Calculated results with some random noise added

Crystal, Space group, Case, Method, Remark, Result
wurtzite GaN, P63mc, Cd on Ga's site next to Ge on Ga's site, approximate DFT-HSE06, -, binding energy of the complex (energy released on pairing) for (Cd_Ga–Ge_Ga)⁰ formed from Cd_Ga⁻¹ + Ge_Ga⁺¹ 0.48 eV
monoclinic hafnium oxide, -, C_O-Mg_Hf associate, approximate DFT-HSE06, -, binding energy of the complex (energy released on pairing) for neutral pair from neutral constituents 5.04 eV
α-quartz silica, "P3₂21, trigonal", Sn_Si-Zr_Si associate, approximate DFT-HSE06, the host may rearrange around Sn_Si–Zr_Si(-1), binding energy of the complex (energy released on pairing) for E_F at the CBM -0.3 eV
corundum (alumina), -, La_Al-Zn_Al associate, approximate DFT-HSE06, -, binding energy of the complex (energy released on pairing) for neutral pair from neutral constituents 0.53 eV